Output of a DFT surrogate for known or invented materials (not first-principles results).

ML-r2SCAN+rVV10 predicts that Pb(111) on HfN(110) (rock salt structure) (remark: this method failed a lab check) has a reversible work per unit area to separate the interface into two free surfaces of 1.91 J/m^2.
ML-r2SCAN+rVV10 gives Os(0001)/TiAl-terminated Ti₃AlN(001) (antiperovskite structure) (remark: this method failed a lab check) a reversible work per unit area to separate the interface into two free surfaces of 4.72 J/m^2.
ML-r2SCAN+rVV10 gives Ta(110) on HfC(001) (rock salt structure) (remark: this method failed a lab check) a reversible work per unit area to separate the interface into two free surfaces of 3.47 J/m^2.
ML-r2SCAN+rVV10 gives TiN(001)/WO₃(001) (monoclinic tungsten trioxide structure) (remark: this method failed a lab check) a reversible work per unit area to separate the interface into two free surfaces of 1.32 J/m^2.
ML-r2SCAN+rVV10 predicts that Ni(001)/B-terminated ReB₂(0001) (rhenium diboride structure) (remark: this method failed a lab check) has a reversible work per unit area to separate the interface into two free surfaces of 4.15 J/m^2.
ML-r2SCAN+rVV10 predicts that W(110)/ZrO₂(−111) (baddeleyite structure) (remark: this method failed a lab check) has a reversible work per unit area to separate the interface into two free surfaces of 1.85 J/m^2.
ML-r2SCAN+rVV10 gives Re(0001)/LiGaO₂(100) (β-NaFeO2 structure) (remark: this method failed a lab check) a reversible work per unit area to separate the interface into two free surfaces of 2.18 J/m^2.
ML-r2SCAN+rVV10 predicts that Au(001)/LaB₆(111) (calcium hexaboride structure) (remark: this method failed a lab check) has a reversible work per unit area to separate the interface into two free surfaces of 1.80 J/m^2.
ML-r2SCAN+rVV10 gives Rh(001)/Ta₂C(01−12) (anti-CdI2 structure) (remark: this method failed a lab check) a reversible work per unit area to separate the interface into two free surfaces of 5.06 J/m^2.
ML-r2SCAN+rVV10 gives Ni(111)/NbC(001) (rock salt structure) (remark: this method failed a lab check) a reversible work per unit area to separate the interface into two free surfaces of 3.26 J/m^2.
ML-r2SCAN+rVV10 predicts that Fe(110) on Mg2SiO4(100) (olivine structure) (remark: this method failed a lab check) has a reversible work per unit area to separate the interface into two free surfaces of 1.17 J/m^2.
ML-r2SCAN+rVV10 predicts that Rh(001)/LiYF₄(112) (scheelite structure) (remark: this method failed a lab check) has a reversible work per unit area to separate the interface into two free surfaces of 0.63 J/m^2.
ML-r2SCAN+rVV10 gives Cr(110)/IrO₂(101) (rutile structure) (remark: this method failed a lab check) a reversible work per unit area to separate the interface into two free surfaces of 4.45 J/m^2.
ML-r2SCAN+rVV10 predicts that Os(0001)/W₅Si₃(101) (W5Si3 structure) (remark: this method failed a lab check) has a reversible work per unit area to separate the interface into two free surfaces of 5.05 J/m^2.
ML-r2SCAN+rVV10 predicts that CoAl(110)/Ti₂N(110) (anti-rutile structure) (remark: this method failed a lab check) has a reversible work per unit area to separate the interface into two free surfaces of 3.21 J/m^2.
ML-r2SCAN+rVV10 predicts that Au(111)/KCl(001) (rock salt structure) (remark: this method failed a lab check) has a reversible work per unit area to separate the interface into two free surfaces of 0.39 J/m^2.
ML-r2SCAN+rVV10 predicts that Au(111)/Ta₂C(01−11) (anti-CdI2 structure) (remark: this method failed a lab check) has a reversible work per unit area to separate the interface into two free surfaces of 3.04 J/m^2.
ML-r2SCAN+rVV10 predicts that Nb(110) on Na2O(111) (antifluorite structure) (remark: this method failed a lab check) has a reversible work per unit area to separate the interface into two free surfaces of 0.53 J/m^2.
ML-r2SCAN+rVV10 gives Ca(001)/MgF₂(100) (rutile structure) (remark: this method failed a lab check) a reversible work per unit area to separate the interface into two free surfaces of 0.54 J/m^2.
ML-r2SCAN+rVV10 gives Cu₃Au(111)/GeO₂(100) (rutile structure) (remark: this method failed a lab check) a reversible work per unit area to separate the interface into two free surfaces of 0.64 J/m^2.
ML-r2SCAN+rVV10 predicts that In(101)/Pt₂Si(101) (ThH2 structure) (remark: this method failed a lab check) has a reversible work per unit area to separate the interface into two free surfaces of 2.09 J/m^2.
ML-r2SCAN+rVV10 predicts that Ag(001)/Al-terminated AlB₂(10−14) (aluminium diboride structure) (remark: this method failed a lab check) has a reversible work per unit area to separate the interface into two free surfaces of 1.98 J/m^2.
ML-r2SCAN+rVV10 predicts that Os(0001)/SrMoO₄(112) (scheelite structure) (remark: this method failed a lab check) has a reversible work per unit area to separate the interface into two free surfaces of 0.94 J/m^2.
ML-r2SCAN+rVV10 gives Pt(001)/Ta₃N₅(011) (pseudobrookite structure) (remark: this method failed a lab check) a reversible work per unit area to separate the interface into two free surfaces of 2.09 J/m^2.
ML-r2SCAN+rVV10 gives RuAl(110)/C-terminated Ti₃AlC(111) (antiperovskite structure) (remark: this method failed a lab check) a reversible work per unit area to separate the interface into two free surfaces of 4.73 J/m^2.
ML-r2SCAN+rVV10 predicts that Fe(110)/Nb-terminated NbB₂(0001) (aluminium diboride structure) (remark: this method failed a lab check) has a reversible work per unit area to separate the interface into two free surfaces of 5.21 J/m^2.
ML-r2SCAN+rVV10 predicts that La(111)/LaAlO₃(11−20) (rhombohedral perovskite structure) (remark: this method failed a lab check) has a reversible work per unit area to separate the interface into two free surfaces of 1.63 J/m^2.
ML-r2SCAN+rVV10 gives Ag(111) on HfSi2(111) (C49 structure) (remark: this method failed a lab check) a reversible work per unit area to separate the interface into two free surfaces of 1.90 J/m^2.
ML-r2SCAN+rVV10 predicts that Ni(111) on Pt2Si(100) (ThH2 structure) (remark: this method failed a lab check) has a reversible work per unit area to separate the interface into two free surfaces of 3.65 J/m^2.
ML-r2SCAN+rVV10 predicts that Ga(010)/Ru-terminated RuSi(111) (caesium chloride structure) (remark: this method failed a lab check) has a reversible work per unit area to separate the interface into two free surfaces of 2.49 J/m^2.
ML-r2SCAN+rVV10 gives Pd(001)/ZrN(001) (rock salt structure) (remark: this method failed a lab check) a reversible work per unit area to separate the interface into two free surfaces of 3.61 J/m^2.
ML-r2SCAN+rVV10 predicts that Ca(111) on SrMoO4(112) (scheelite structure) (remark: this method failed a lab check) has a reversible work per unit area to separate the interface into two free surfaces of 1.55 J/m^2.